{"compound": "AlAs0.3125Sb0.6875/CdS0.5625Se0.4375 heterostructure, pseudomorphic on InAs(001)", "method": "ML-HSE06 + SOC", "remark": "this method failed a lab check", "valence band offset of the first layer with respect to the second layer [eV]": 1.2}
{"compound": "Al0.125Ga0.875As/In0.6875Al0.3125P heterostructure, pseudomorphic on GaSb(110)", "method": "ML-HSE06 + SOC", "remark": "this method failed a lab check", "valence band offset of the first layer with respect to the second layer [eV]": 0.5}
{"compound": "In0.5Ga0.5As0.9375Sb0.0625/In0.5625Al0.4375P heterostructure, pseudomorphic on Al0.6875Ga0.3125As(001)", "method": "ML-HSE06 + SOC", "remark": "this method failed a lab check", "valence band offset of the first layer with respect to the second layer [eV]": 1.0}
{"compound": "In0.1875Al0.125Ga0.6875As/In0.5Al0.125Ga0.375As0.6875P0.3125 heterostructure, pseudomorphic on InAs0.0625P0.9375(001)", "method": "ML-HSE06 + SOC", "remark": "this method failed a lab check", "valence band offset of the first layer with respect to the second layer [eV]": 0.2}
{"compound": "In0.125Ga0.875As/In0.1875Al0.8125P on In0.125Al0.875Sb(001)", "method": "ML-HSE06 + SOC", "remark": "this method failed a lab check", "valence band offset of the first layer with respect to the second layer [eV]": 0.6}
{"compound": "MgSe/In0.875Al0.125P heterostructure, pseudomorphic on InP(001)", "method": "ML-HSE06 + SOC", "remark": "this method failed a lab check", "valence band offset of the first layer with respect to the second layer [eV]": -1.3}
{"compound": "Al0.1875Ga0.8125N/In0.1875Al0.8125N heterostructure, pseudomorphic on In0.25Al0.75N(0001)", "method": "ML-HSE06 + SOC", "remark": "this method failed a lab check", "valence band offset of the first layer with respect to the second layer [eV]": 0.2}
{"compound": "In0.1875Al0.8125As/InP heterostructure, pseudomorphic on In0.5625Ga0.4375P(001)", "method": "ML-HSE06 + SOC", "remark": "this method failed a lab check", "valence band offset of the first layer with respect to the second layer [eV]": -0.1}